a-S81Se16Ge3 was studied in ML-r2SCAN+rVV10 (remark: a learned potential made the glass), where its formation energy equals 0.1 eV atom⁻¹. Within ML-r2SCAN+rVV10, a-Se67Ge33 (remark: a learned potential made the glass) is found to have a formation energy of -0.2 eV atom⁻¹. a-GeO2-MgO-ZrO2 (molar ratio 49:32:19) was studied in ML-r2SCAN+rVV10 (remark: a learned potential made the glass), where its formation energy equals -2.5 eV atom⁻¹. amorphous Sb27Se73 was studied in ML-r2SCAN+rVV10 (remark: a learned potential made the glass), where its formation energy equals -0.1 eV atom⁻¹. Within ML-r2SCAN+rVV10, a-SiO2-B2O3-CaO-ZnO (molar ratio 64.7:17.6:9.4:8.2) (remark: a learned potential made the glass) is found to have a formation energy of -2.8 eV atom⁻¹. Within ML-r2SCAN+rVV10, a-In2O3-Al2O3-Nb2O5-Ga2O3 (molar ratio 57:19:17:7) (remark: a learned potential made the glass) is found to have a formation energy of -2.3 eV atom⁻¹. Within ML-r2SCAN+rVV10, amorphous Ge11Sb13Te49Se27 (remark: a learned potential made the glass) is found to have a formation energy of 0.0 eV atom⁻¹. Within ML-r2SCAN+rVV10, a-SiO2-HfO2 (molar ratio 62:38) (remark: a learned potential made the glass) is found to have a formation energy of -3.2 eV atom⁻¹.